compound & symmetry & system & theory & remark & result \\
\hline
hexagonal MgO (magnesium oxide) & #194 & substitutional fluorine on the oxygen site (F$_\text{O}$), at the allowed chemical potentials that minimize its formation energy & ML-r2SCAN+rVV10 with HSE06 band edges & further charges may be stable & formation energy ΔE$_{f}$ with the Fermi level at the center of the bandgap -0.6 eV \\
monoclinic Ca$_{3}$Si$_{8}$P$_{14}$ & #14 & phosphorus-on-calcium antisite defect (P$_\text{Ca}$), at the allowed chemical potentials that minimize its formation energy & ML-r2SCAN with HSE06 band edges & further charges may be stable & formation energy ΔE$_{f}$ with the Fermi level at the center of the bandgap 1.6 eV \\
monoclinic K$_{3}$BSb$_{2}$ & #15 & boron-on-antimony antisite defect (B$_\text{Sb}$), at the allowed chemical potentials that minimize its formation energy & ML-r2SCAN+rVV10 with HSE06 band edges & further charges may be stable & formation energy ΔE$_{f}$ with the Fermi level at the center of the bandgap 3.4 eV \\
monoclinic TiTaVCo$_{3}$Sn$_{2}$Bi & #8 & tin vacancy (Vac$_\text{Sn}$), at the allowed chemical potentials that minimize its formation energy & ML-r2SCAN with HSE06 band edges & further charges may be stable & formation energy ΔE$_{f}$ with the Fermi level at the center of the bandgap 4.3 eV \\
monoclinic Ag$_{2}$CdSiSe$_{2}$S$_{2}$ & #5 & substitutional boron on the silicon site (B$_\text{Si}$), at the allowed chemical potentials that minimize its formation energy & ML-r2SCAN with HSE06 band edges & further charges may be stable & formation energy ΔE$_{f}$ with the Fermi level at the center of the bandgap 0.6 eV \\
monoclinic K$_{4}$Lu$_{2}$N$_{4}$O$_{13}$ & #15 & substitutional lanthanum on the lutetium site (La$_\text{Lu}$), at the allowed chemical potentials that minimize its formation energy & ML-r2SCAN with HSE06 band edges & further charges may be stable & formation energy ΔE$_{f}$ with the Fermi level at the center of the bandgap 0.3 eV \\
triclinic BiNbO$_{4}$ & - & lanthanum in an interstitial position (La$_\text{i}$) & an ML model of the study of a defect (r2SCAN, against HSE06's band edges) & further charges may be stable & E$_{f}$(defect) at E$_{F}$ = (E$_{V}$ + E$_{C}$)/2 for the most favorable chemical potentials 3.2 eV \\
orthorhombic Ge$_{2}$Al$_{3}$H & #36 & hydrogen vacancy (V$_\text{H}$) & an ML model of the study of a defect (r2SCAN, against HSE06's band edges) & further charges may be stable & E$_{f}$(defect) at E$_{F}$ = (E$_{V}$ + E$_{C}$)/2 for the most favorable chemical potentials 1.0 eV \\